monoclinic TiS3 (001) covered by tetragonal PdHg (101); ML-r²SCAN+rVV10 with HSE06 band edges (remark: this method failed a lab check); ΦBn 0.2 eV
Co (0001) bonded to rock salt-type LiCl (110); ML-r²SCAN+rVV10 with HSE06 band edges; ΦBn 3.7 eV